Estimates, from a fitted model

Table. ML-estimated bulk modulus [GPa].
Zn₂Sn, 57
LuSbO₄, 171
TmN₂, 178
TmPdSe, 92
PMnAu, 101
NiSc₂O₄, 179
Ca3NbAl3(SiO7)2, 109
Rb₃Co₂Br₉, 13.8
Tb₀.₈Sm₀.₂FeO₃, 181
AsNi2, 165
Nd₂Mn₂O₇, 185
RhGe₂, 151
HoB2Pd2Mg, 141
Cs₉Fe₃W₂O₉, 28.4
Zr₂CO, 216
SrLi₉Au₂C₄N₇, 41.6